Provenance: each value below was estimated by a machine-learned model emulating the named method, and none was calculated or measured. Some random noise has been added.

What does ML-r²SCAN give for the segregation energy (final minus initial energy as the dopant leaves the semiconductor interior for the best interface site) of the iron (bcc)/germanium(110) heterointerface hosting tin on the Ge sublattice (remark: an idealized interface)? about -0.11 eV.
In this work, the interfacial dopant segregation energy for one copper atom in an interstitial position at the boundary between silicon(001) and a film of CaGe (remark: an idealized interface) at the ML-r²SCAN level is -1.2 eV.
At the ML-r²SCAN level, the bulk-to-interface segregation energy for an interstitial palladium atom in the interfacial region of dinickel silicide/germanium(110) (remark: an idealized interface) is -1.7 eV.
Density functional theory with ML-r²SCAN puts the solute segregation energy (energy with the dopant at its preferred interface site less that with it in the semiconductor) for an extra lithium atom between lattice sites at the interface between gallium and silicon(111) (remark: an idealized interface) at -0.75 eV.
If ML-r²SCAN is used for the Ir$_{2}$Si (Co2Si type)/silicon(111) heterointerface hosting the Nb_i defect (remark: an idealized interface), the resulting interface segregation energy is -2.56 eV.
According to ML-r²SCAN, the segregation energy (dopant energy at the best interface site minus that inside the semiconductor) for an interface between nickel disilicide and germanium(001) containing the gold interstitial (remark: an idealized interface) equals -2.4 eV.
In the ML-r²SCAN description of VRh (relaxed from COD 1523175) on silicon(001) with a single sodium interstitial at the interface (remark: an idealized interface), the segregation energy (minimum dopant energy over interface sites minus its energy within the semiconductor) is -1.6 eV.
Our ML-r²SCAN estimate of the interface segregation energy (referenced to the dopant inside the semiconductor, negative if the best interface site attracts it) for sulfur at an interstitial site at the interface between tantalum digermanide (CrSi2 type) and germanium(111) (remark: an idealized interface) is -2.7 eV.
ML-r²SCAN | selenium on the Si sublattice at the buried interface of Y$_{5}$Ge$_{3}$ (Mn5Si3 type)-covered silicon(111) (remark: an idealized interface) | solute segregation energy (energy with the dopant at its preferred interface site less that with it in the semiconductor) | about -3.50 eV
Entry for an interstitial titanium atom at the silicon(001) face beneath a layer of YNi (remark: an idealized interface): ML-r²SCAN segregation energy (best interface site versus semiconductor bulk, negative values favour pile-up) = -1.7 eV.
What does ML-r²SCAN give for the segregation energy (final minus initial energy as the dopant leaves the semiconductor interior for the best interface site) of one lithium atom in an interstitial position at the buried interface of vanadium disilicide-covered silicon(110) (remark: an idealized interface)? about -0.98 eV.
The entry for the iridium oxide (rutile type)/silicon(001) interface with the aluminum-on-Si substitution (remark: an idealized interface) records the ML-r²SCAN segregation energy (energy change on moving the dopant from inside the semiconductor to its most stable interface site) as -1.65 eV.
ML-r²SCAN | germanium occupying one Si site sitting between the Mg$_{2}$La (relaxed from COD 2206344) film and the silicon(111) surface (remark: an idealized interface) | interfacial dopant segregation energy | about -0.3 eV
Applied to lithium on silicon(111) with chromium at an interstitial site at the interface (remark: an idealized interface), ML-r²SCAN gives the segregation energy per dopant atom as about -0.41 eV.
